Estimated by a model fitted to DFT

anatase titania, defect pair of interstitial H and a Zr dopant on a Ti site (H_i–Zr_Ti) by ML-DFT-HSE06 => binding energy (positive if they attract) (Fermi level at the conduction band's bottom) -0.09 eV
4H-carborundum, defect pair of interstitial Co and a F dopant on a C site (Co_i–F_C) by ML-DFT-HSE06 => binding energy (positive if they attract) (F_C(+1) + Co_i(0) → F_C–Co_i(+1)) 1.55 eV
m-hafnium dioxide, defect pair of interstitial K and a Ta dopant on a Hf site (K_i–Ta_Hf) by ML-DFT-HSE06 => binding energy (positive if they attract) (Ta_Hf(0) + K_i(+1) → Ta_Hf–K_i(+1)) 0.19 eV
cubic Sc2O3 (Ia-3), In on Sc's site next to interstitial Be by ML-DFT-HSE06 => binding energy (positive if they attract) (Fermi level at the conduction band's bottom) 0.57 eV
zinc blende gallium(III) arsenide, defect pair of interstitial vanadium and a Si dopant on a Ga site by ML-predicted DFT-HSE06 => binding energy (positive if they attract) (Si_Ga(+1) + vanadium_i(+2) → Si_Ga–vanadium_i(+3)) -0.61 eV
CuAu-I ordered InGaAs2 (P-4m2), Be on Ga's site next to Mn on Ga's site, an ordered alloy by ML-estimated DFT-HSE06 => binding energy (positive if they attract) (Fermi level at the conduction band's bottom) -0.25 eV
rutile stannic oxide, defect pair of a Te dopant on an O site and a C dopant on a Sn site (Te_O–C_Sn) by ML-predicted DFT-HSE06 => binding energy (positive if they attract) (C_Sn(0) + Te_O(0) → C_Sn–Te_O(0)) 1.84 eV
magnesia (MgO) (#225), defect pair of a La dopant on a Mg site and a Ba dopant on a Mg site (La_Mg–Ba_Mg) by ML-DFT-HSE06 => binding energy (positive if they attract) (Fermi level at the valence band's top) -0.43 eV
wurtzite gallium(III) nitride, defect pair of interstitial Be and a S dopant on a N site (Be_i–S_N) by ML-DFT-HSE06 => binding energy (positive if they attract) (Fermi level at the valence band's top) -1.13 eV
cuprite dicopper oxide, defect pair of a Zr dopant on a Cu site and a Ga dopant on a Cu site (Zr_Cu–Ga_Cu) by ML-DFT-HSE06 => binding energy (positive if they attract) (Ga_Cu(0) + Zr_Cu(+1) → Ga_Cu–Zr_Cu(+1)) 0.26 eV
wurtzite aluminium nitride, defect pair of interstitial H and a Sr dopant on an Al site (H_i–Sr_Al) by estimated DFT-HSE06 => binding energy (positive if they attract) (Fermi level at mid-gap) 1.68 eV
cubic yttrium(III) oxide (#206), defect pair of interstitial Co and a Si dopant on an Y site (Co_i–Si_Y) by surrogate DFT-HSE06 => binding energy (positive if they attract) (Si_Y(+1) + Co_i(0) → Si_Y–Co_i(+1)) 0.93 eV
indium gallium zinc oxide (InGaZnO4) (#10), defect pair of an O interstitial and a Hf dopant on a Ga site (O_i–Hf_Ga), ordered mixed crystal by ML-DFT-HSE06 => binding energy (positive if they attract) (Hf_Ga(+1) + O_i(-2) → Hf_Ga–O_i(-1)) 1.51 eV
zinc blende gallium(III) phosphide, defect pair of interstitial vanadium and a Sb dopant on a Ga site by surrogate DFT-HSE06 => binding energy (positive if they attract) (Sb_Ga(0) + vanadium_i(0) + e⁻ → Sb_Ga–vanadium_i(-1)) 0.66 eV
monoclinic ZrO2 (P21/c), La on Zr's site next to interstitial C by surrogate DFT-HSE06 => binding energy (positive if they attract) (between neutral defects) 2.98 eV
germanium-I, defect pair of interstitial Co and Al at a substitutional site (Co_i–Al_Ge) by surrogate DFT-HSE06 => binding energy (positive if they attract) (Al_Ge(-1) + Co_i(+1) → Al_Ge–Co_i(0)) 0.5 eV
zinc-blende CdTe (F-43m), Si on Cd's site next to Y on Cd's site by estimated DFT-HSE06 => binding energy (positive if they attract) (Si_Cd(+2) + Y_Cd(+1) → Si_Cd–Y_Cd(+3)) -0.43 eV
hafnon (hafnium orthosilicate), defect pair of a Si antisite on the Hf site and a Ga dopant on a Si site (Si_Hf–Ga_Si) by surrogate DFT-HSE06 => binding energy (positive if they attract) (Ga_Si(0) + Si_Hf(+2) → Ga_Si–Si_Hf(+2)) 0.92 eV
α-stannous oxide, defect pair of a F dopant on an O site and an Ag dopant on a Sn site (F_O–Ag_Sn) by estimated DFT-HSE06 => binding energy (positive if they attract) (Ag_Sn(-1) + F_O(+1) → Ag_Sn–F_O(0)) 0.48 eV
zinc blende SiGe, defect pair of interstitial Mn and a C dopant on a Si site (Mn_i–C_Si), ordered mixed crystal by ML-predicted DFT-HSE06 => binding energy (positive if they attract) (C_Si(0) + Mn_i(0) → C_Si–Mn_i(0)) 0.37 eV
alpha-Al2O3 (R-3c), Be on Al's site next to Ti on Al's site by ML-estimated DFT-HSE06 => binding energy (positive if they attract) (Be_Al(-1) + Ti_Al(0) → Be_Al–Ti_Al(-1)) 0.21 eV
sinoite (disilicon dinitride oxide), defect pair of a Sr dopant on a Si site and an Al dopant on a Si site (Sr_Si–Al_Si) by ML-estimated DFT-HSE06 => binding energy (positive if they attract) (between neutral defects) 1.16 eV
zinc blende aluminium arsenide, defect pair of a Na dopant on an Al site and an I dopant on an As site (Na_Al–I_As) by estimated DFT-HSE06 => binding energy (positive if they attract) (I_As(+2) + Na_Al(-2) → I_As–Na_Al(0)) 1.92 eV
β-trisilicon tetranitride, defect pair of a Zr dopant on a Si site and a Fe dopant on a Si site (Zr_Si–Fe_Si) by surrogate DFT-HSE06 => binding energy (positive if they attract) (Fe_Si(+1) + Zr_Si(0) → Fe_Si–Zr_Si(+1)) 0.29 eV